# ML estimates for known or invented materials (not simulated directly)

- GaSb in P63mc, (10-10) surface: ML-DFT-r2SCAN VBM depth below vacuum 4.64 eV
- MgPSeS2 in C2/m, no. 12, T = 300 K: ML-r2SCAN+rVV10 isotopically pure lattice thermal conductivity 6.3 W m-1 K-1
- scheelite-type EuWO4, (112) surface plane: ML-r2SCAN+U+rVV10 specific surface energy 0.80 J/m^2
- Ca10Ga3As3P8 in P42/nmc: ML-r2SCAN+rVV10 Tr(κ_L)/3 of the isotopically pure material at 300 K (BTE, r2SCAN functional) 2.95 W m-1 K-1